* Ni8In9TaMg3Y3 (space group No. 63): ML-r²SCAN plasma frequency 2.8 eV
* BiPt2Se (space group No. 187): ML-r²SCAN+rVV10, from the Fermi surface average plasma frequency 5.8 eV
* Ag2Yb2La3Sb2Se5 (space group No. 6): ML-r²SCAN plasma frequency 1.0 eV
* ScAu6Cu2 (space group No. 136): ML-r²SCAN plasma frequency 5.1 eV
* Os4Fe3Cr (space group No. 147): ML-r²SCAN plasma frequency 3.1 eV
* Sc2Hf2Sn2C (space group I4/mmm): ML-r²SCAN plasma frequency 2.6 eV
* W2PdPt8 (space group C2/m): ML-r²SCAN plasma frequency 3.2 eV
* PdMn2Hf3 (space group No. 123): ML-r²SCAN plasma frequency 3.5 eV
* Y8Ni3GeP3Pt6Se22 (space group No. 156): ML-r²SCAN+rVV10 plasma frequency 1.4 eV
* VSn (space group Pm-3m): ML-r²SCAN plasma frequency 3.4 eV
* Mg3Co8Hf (space group No. 156): ML-r²SCAN plasma frequency 3.8 eV
* Zn6CoSr12 (space group No. 148): ML-r²SCAN plasma frequency 1.7 eV
* Zn5Ru6Cr (space group No. 65): ML-r²SCAN plasma frequency 4.1 eV
* PdIrY2 (space group No. 123): ML-r²SCAN plasma frequency 5.5 eV
* Sn3Nb2Ac2Ge12 (space group No. 59): ML-r²SCAN plasma frequency 2.6 eV
* PtCu2Zr2CaBr2 (space group No. 6): ML-r²SCAN plasma frequency 2.1 eV
* Sn4InCu3Ca2 (space group No. 115): ML-r²SCAN plasma frequency 4.4 eV
* Zn3SrSi (space group No. 99): an ML model of the bands' velocities (r²SCAN, with PBEsol's spin-orbit correction) Drude plasma frequency calculated with r2SCAN 5.2 eV
* Ga9Pt2Sr3 (space group No. 71): ML-r²SCAN plasma frequency 3.7 eV
* Sn2PdNb6 (space group No. 164): ML-r²SCAN plasma frequency 3.0 eV
* Pd3Ca2As3 (space group No. 71): ML-r²SCAN plasma frequency 3.2 eV
* AlZnIrLa2 (space group No. 11): ML-r²SCAN plasma frequency 2.8 eV
* RhCo2Hf3 (space group No. 123): ML-r²SCAN plasma frequency 4.2 eV
* PdIr4Ga17Y4 (space group No. 10): ML-r²SCAN plasma frequency 3.1 eV
* MnCuSrSe3 (space group No. 63): ML-r²SCAN+rVV10 plasma frequency 1.9 eV
* Al3Mg5 (space group No. 140): ML-r²SCAN plasma frequency 5.6 eV
* CuHfFe2Sn2 (space group R3m): ML-r²SCAN plasma frequency 2.3 eV
* ZnMn32Zr12Mg3 (space group No. 149): ML-r²SCAN plasma frequency 1.1 eV
* Al2SrSi2 (space group No. 194): ML-r²SCAN plasma frequency 1.6 eV
* ScTaRu2 (space group P4/mmm): ML-r²SCAN, from the Fermi surface average plasma frequency 3.8 eV
* MoTiTeSeS2 (space group No. 164): ML-r²SCAN+rVV10 plasma frequency 1.0 eV
* Zn13Ta (space group No. 12): ML-r²SCAN plasma frequency 4.2 eV